Estimated by a model fitted to DFT

We ran estimated r²SCAN+rVV10 on an I4_1md NbAs(001)/R-3m PtCoO2(11-20) stack and found that its work of separation is 4.6 J/m².
We ran estimated r²SCAN+rVV10 on a Fm-3m MgS(100)/P6_3/mmc K3Bi(0001) stack and found that its work of separation is 0.3 J/m².
We ran estimated r²SCAN+rVV10 on a Pm-3m VRh3(100)/Fm-3m YSe(100) stack and found that its work of separation is 2.4 J/m².
We ran estimated r²SCAN+rVV10 on a Fd-3m LaRh2(100)/P-3m1 Sb2Te(0001) stack and found that its work of separation is 2.1 J/m².
We ran estimated r²SCAN+rVV10 on Pnma TiSi(210) on Pnma NiSi(001) and found that its work of separation is 3.3 J/m².
We ran estimated r²SCAN+rVV10 on a P4/nmm ZrSiS(001)/R-3c Fe2O3(0001) stack (remark: this method failed a lab check: work of separation) and found that its work of separation is 0.6 J/m².
We ran estimated r²SCAN+rVV10 on a Fm-3m Au(111)/Fm-3m VH2(111) stack and found that its work of separation is 2.4 J/m².
When a Cmcm Zr3AlN(010)/Fm-3m Pt(110) stack is calculated with estimated r²SCAN+rVV10, the work of separation is 6.1 J/m².
We ran estimated r²SCAN+rVV10 on a Pmc2_1 AlInN2(100) [wurtzite (11-20)]/Fm-3m K2Te(110) stack and found that its work of separation is 0.6 J/m².
When P63/mmc Co(0001) on Pm-3m TbMg(111) is calculated with estimated r²SCAN+rVV10, the work of separation is 3.1 J/m².
When a P4_2/mnm IrO2(110)/P-3m1 CaMg2N2(0001) stack is calculated with estimated r²SCAN+rVV10 (remark: this method failed a lab check: work of separation), the work of separation is 1.8 J/m².
When Fm-3m Pt(111) on Pn-3m SiC2N4(110) is calculated with estimated r²SCAN+rVV10 (remark: this method failed a lab check: work of separation), the work of separation is 0.4 J/m².
When Ca(111) bonded to NbSi2(0001) is calculated with estimated r²SCAN+rVV10 (remark: this method has passed no lab check, and failed one on pairs that react), the work of separation is 2.3 J/m².
When a Pm-3m YAg(110)/Pm-3m YbIn(111) stack is calculated with estimated r²SCAN+rVV10, the work of separation is 2 J/m².
We ran estimated r²SCAN+rVV10 on an Imma BaAg2(011)/P6_3/mmc Mg(0001) stack and found that its work of separation is 1.1 J/m².
We ran estimated r²SCAN+rVV10 on a C2/m TiO(20-1)/Fddd TiSi2(001) stack and found that its work of separation is 2.7 J/m².
We ran estimated r²SCAN+rVV10 on a P2_1/m HfSe3(001)/P4_2/nmc HfO2(100) stack and found that its work of separation is 0.7 J/m².
When Fd-3m ZnGa2O4(110) on P42/mcm AgTaF6(001) is calculated with estimated r²SCAN+rVV10, the work of separation is 0.9 J/m².
When a Cmcm ZrSi2(010)/Fm-3m KI(100) stack is calculated with estimated r²SCAN+rVV10 (remark: this method failed a lab check: work of separation), the work of separation is 0.5 J/m².
We ran estimated r²SCAN+rVV10 on P63/mmc LiO(10-12) on I222 Ag2BaSnS4(001) and found that its work of separation is 0.5 J/m².
We ran estimated r²SCAN+rVV10 on a P6_3/mmc Be(10-11)/Fm-3m NaCl(100) stack (remark: this method failed a lab check: work of separation) and found that its work of separation is 0.3 J/m².
We ran estimated r²SCAN+rVV10 on a Pm-3m ZrRu(111)/Fd-3m LaRh2(111) stack and found that its work of separation is 3.1 J/m².
We ran estimated r²SCAN+rVV10 on P6/mmm YGa2(10-11) on Pm-3m MgAu(111) and found that its work of separation is 2.1 J/m².
We ran estimated r²SCAN+rVV10 on Cmcm NiB(110) on P4/mmm TiAl(110) and found that its work of separation is 4.2 J/m².